Surrogate-model predictions

Q: What does ML-estimated hybrid DFT (HSE06) give for a sodium–titanium defect pair (Na_Ga–Ti_Ga) in ZB GaAs (remark: shallow levels aren't counted)?
A: The (−/2−) defect level above the top of the valence band is 1.31 eV.

Task: estimate the ML-estimated hybrid DFT (HSE06) result for a germanium–lithium defect pair (Ge_Al–Li_Al) in sapphire (Al₂O₃) (remark: shallow levels aren't counted).
Answer: (+/0) defect level above the top of the valence band 0.85 eV

Q: What does estimated hybrid DFT (HSE06) give for Cl on S's site next to F on S's site in 2H-WS2 (space group P63/mmc) (remark: shallow levels aren't counted)?
A: The (+/0) defect level above the top of the valence band is 0.7 eV.

Task: estimate the ML-estimated hybrid DFT (HSE06) result for Zr on Si's site next to interstitial H in β-Si3N4 (space group P63/m) (remark: shallow levels aren't counted).
Answer: (−/2−) defect level above the top of the valence band 5.16 eV

Task: estimate the ML-hybrid DFT (HSE06) result for Ca on Hf's site next to interstitial Be in HfO2 (space group Pca21) (remark: shallow levels aren't counted).
Answer: (2−/4−) defect level above the top of the valence band 5.77 eV

Task: estimate the ML-estimated hybrid DFT (HSE06) result for a vacancy–chlorine defect pair (V_Ga–Clᵢ) in hexagonal GaN (remark: shallow levels aren't counted).
Answer: (0/−) defect level above the top of the valence band 1.45 eV

Q: What does estimated hybrid DFT (HSE06) give for a niobium–copper defect pair (Nb_Ti–Cuᵢ) in rutile TiO₂ (space group P4₂/mnm, tetragonal) (remark: shallow levels aren't counted)?
A: The (+/0) defect level above the top of the valence band is 3.13 eV.

Q: What does ML-hybrid DFT (HSE06) give for a chlorine–magnesium defect pair (Cl_N–Mg_B) in h-BN (remark: shallow levels aren't counted)?
A: The (0/−) defect level above the top of the valence band is 4.85 eV.

Task: estimate the ML-predicted hybrid DFT (HSE06) result for As on Zr's site next to interstitial Be in monoclinic ZrO2 (space group P21/c) (remark: shallow levels aren't counted).
Answer: (3+/+) defect level above the top of the valence band 2.61 eV

Task: estimate the ML-estimated hybrid DFT (HSE06) result for Ag on In's site next to As on O's site in InGaZnO4 (space group P2/m) (an ordered alloy) (remark: shallow levels aren't counted).
Answer: (3+/+) defect level above the top of the valence band 1.41 eV

Task: estimate the surrogate hybrid DFT (HSE06) result for a substitutional phosphorus impurity paired with a substitutional vanadium impurity in cubic C (space group Fd3̄m, cubic) (remark: shallow levels aren't counted).
Answer: (2+/+) defect level above the top of the valence band 1.09 eV

Task: estimate the ML-predicted hybrid DFT (HSE06) result for a silicon–chromium defect pair (Si_Zr–Crᵢ) in monoclinic HfZrO₄ (space group Pc, monoclinic) (atomically ordered alloy) (remark: shallow levels aren't counted).
Answer: (+/0) defect level above the top of the valence band 3.83 eV

Q: What does ML-hybrid DFT (HSE06) give for a lithium–manganese defect pair (Liᵢ–Mnᵢ) in diamond cubic Si (remark: shallow levels aren't counted)?
A: The (2+/+) defect level above the top of the valence band is 0.62 eV.

Task: estimate the ML-predicted hybrid DFT (HSE06) result for an aluminum–hydrogen defect pair (Al_Ge–Hᵢ) in zincblende SiGe (atomically ordered alloy) (remark: shallow levels aren't counted).
Answer: (0/2−) defect level above the top of the valence band 1.01 eV

Task: estimate the ML-predicted hybrid DFT (HSE06) result for a vacancy–cobalt defect pair (V_Ga–Coᵢ) in β-Ga₂O₃ (space group C2/m, monoclinic) (remark: shallow levels aren't counted).
Answer: (+/0) defect level above the top of the valence band 1.02 eV

Q: What does ML-predicted hybrid DFT (HSE06) give for interstitial Co next to interstitial vanadium (V, which isn't a vacancy) in rutile GeO2 (space group P42/mnm) (remark: shallow levels aren't counted)?
A: The (0/−) defect level above the top of the valence band is 3.72 eV.

Q: What does surrogate hybrid DFT (HSE06) give for Mg on In's site next to interstitial O in bixbyite In2O3 (space group Ia-3) (remark: shallow levels aren't counted)?
A: The (+/0) defect level above the top of the valence band is 1.21 eV.

Q: What does estimated hybrid DFT (HSE06) give for a chlorine–phosphorus defect pair (Cl_O–P_O) in rutile SnO₂ (remark: shallow levels aren't counted)?
A: The (6+/4+) defect level above the top of the valence band is 0.88 eV.

Task: estimate the ML-predicted hybrid DFT (HSE06) result for a silicon–zinc defect pair (Si_Al–Zn_Al) in wurtzite AlN (space group P6₃mc, hexagonal) (remark: shallow levels aren't counted).
Answer: (+/0) defect level above the top of the valence band 0.41 eV

Q: What does ML-hybrid DFT (HSE06) give for a niobium–zirconium defect pair (Nb_La–Zr_La) in A-La₂O₃ (remark: shallow levels aren't counted)?
A: The (−/2−) defect level above the top of the valence band is 4.95 eV.

Task: estimate the ML-estimated hybrid DFT (HSE06) result for a tin–copper defect pair (Sn_Zn–Cuᵢ) in zincblende ZnSe (remark: shallow levels aren't counted).
Answer: (+/−) defect level above the top of the valence band 2.33 eV

Task: estimate the surrogate hybrid DFT (HSE06) result for a nickel–tungsten defect pair (Ni_Hf–W_Si) in hafnon (HfSiO₄) (remark: shallow levels aren't counted).
Answer: (−/2−) defect level above the top of the valence band 4.87 eV

Task: estimate the ML-predicted hybrid DFT (HSE06) result for a fluorine–lithium defect pair (Fᵢ–Liᵢ) in C-type Y₂O₃ (remark: shallow levels aren't counted).
Answer: (0/−) defect level above the top of the valence band 5.64 eV

Task: estimate the ML-predicted hybrid DFT (HSE06) result for a vacancy–lithium defect pair (V_P–Liᵢ) in 3C-GaP (remark: shallow levels aren't counted).
Answer: (2+/0) defect level above the top of the valence band 0.78 eV